Estimated by a model fitted to DFT

We ran ML-r2SCAN+rVV10 on a film of CuTe(001) on HfRu(100) and found that its ideal work of separation (W_sep) is 2.27 J/m^2.
We ran ML-r2SCAN+rVV10 on a film of Sc2C(01-11) on LaPb3(111) and found that its ideal work of separation (W_sep) is 1.86 J/m^2.